Estimated by a model fitted to DFT

Compound & Symmetry & Case & Theory & Remark & Result \\
\hline
m-HfO2 & - & C_O-W_Hf complex & ML-estimated HSE06 & shallow levels aren't counted & location of ε(0/-1) above the valence band edge 3.77 eV \\
4H-SiC & - & N on Si's site next to O on Si's site & ML-predicted HSE06 & shallow levels aren't counted & ε(+1/0) referenced to the valence band edge 1.87 eV \\
α-quartz SiO2 & P3221 & substitutional Al on the Si site paired with one Sc atom in place of a host Si atom at nearest-neighbour distance & estimated HSE06 & shallow levels aren't counted & transition level for 0/-1 relative to the VBM 1.42 eV \\
argutite (GeO2) & - & nearest-neighbor pair of Fe in place of one Ge atom and substitutional Ag on the Ge sublattice & surrogate HSE06 & shallow levels aren't counted & ε(-1/-2) above the valence band maximum 1.65 eV \\
Hf0.5Zr0.5O2 in hafnia's polar orthorhombic form, with Hf and Zr in alternate (001) planes & - & single Fe interstitial and C occupying one O site side by side & ML-predicted HSE06 & shallow levels aren't counted & +2/+1 ionization level above the VBM 2.83 eV \\
α-Al2O3 & R-3c & nearest-neighbour configuration of one Be atom in place of a host Al atom and the C_Al substitutional defect & estimated HSE06 & shallow levels aren't counted & location of ε(-4/-5) above the valence band edge 7.71 eV \\